formula  symmetry  system  method  remark  (+/0) level relative to the valence band maximum [eV]
ErNbO4  I41/acd, #142  point defect Vac_O  ML-DFT-HSE06  further charges may be stable; 4f levels left out  3.96